Calculated results with some random noise added

compound & symmetry & system & theory & remark & result \\
\hline
4H-carborundum & P6_3mc & C monovacancy neighboring Cl replacing C (V_C–Cl_C) & approximate HSE06 hybrid DFT & Cl_C–v_C(+1) has rearranged away from the named sites & transition level above valence band (+2/+1) 1.25 eV \\
zircon-type hafnium orthosilicate & - & Ti replacing Hf neighboring P replacing Si (Ti_Hf–P_Si) & approximate HSE06 hybrid DFT & - & transition level above valence band (-1/-2) 6.07 eV \\
diamond cubic elemental silicon & - & substitutional Te impurity neighboring a substitutional Sb impurity (Te_Si–Sb_Si) & approximate HSE06 hybrid DFT & - & transition level above valence band (+1/0) 0.87 eV \\
monoclinic HfO2 & P21/c & Mg on Hf's site next to S on O's site & approximate HSE06 hybrid DFT & Mg_Hf–S_O(+4) may not be converged & transition level above valence band (+4/+2) 1.75 eV \\
diamond (carbon) & - & substitutional S impurity neighboring a substitutional Ge impurity (S_C–Ge_C) & approximate HSE06 hybrid DFT & - & transition level above valence band (0/-1) 5.54 eV \\
β-gallia & C2/m & Zr replacing Ga neighboring Li replacing Ga (Zr_Ga–Li_Ga) & approximate HSE06 hybrid DFT & - & transition level above valence band (0/-1) 1.85 eV \\
monoclinic zirconium oxide & - & Nb replacing Zr neighboring N replacing O (Nb_Zr–N_O) & approximate HSE06 hybrid DFT & - & transition level above valence band (0/-1) 4.5 eV \\
A-type lanthanum(III) oxide & - & La monovacancy neighboring F replacing O (V_La–F_O) & approximate HSE06 hybrid DFT & the host may rearrange around F_O–v_La(0); F_O–v_La can rearrange into a lower defect & transition level above valence band (0/-2) 1.69 eV \\
h-boron nitride & - & Be replacing B neighboring Al replacing B (Be_B–Al_B) & approximate HSE06 hybrid DFT & - & transition level above valence band (+1/0) 0.36 eV \\
c-indium sesquioxide & - & Mo replacing In neighboring Ga replacing In (Mo_In–Ga_In) & approximate HSE06 hybrid DFT & - & transition level above valence band (+2/+1) 2.24 eV \\
alpha-Al2O3 & R-3c & La on Al's site next to Y on Al's site & approximate HSE06 hybrid DFT & some electrons of La_Al–Y_Al(-2) may be the host's own & transition level above valence band (-1/-2) 8.44 eV \\
wurtzite zinc(II) oxide & P6_3mc & Sn replacing Zn neighboring Ag replacing Zn (Sn_Zn–Ag_Zn) & approximate HSE06 hybrid DFT & - & transition level above valence band (+2/+1) 0.26 eV \\